# Values estimated by a neural network for real and hypothetical materials

GaTiO₂ [C2/m] by ML-r2SCAN+U → longitudinal sound speed 5.95 km/s
Ca₄RuPt₃ [P4/mmm], Vac_Ru⁰, Ru-rich conditions by ML-r2SCAN → change of net moment 0.02 μB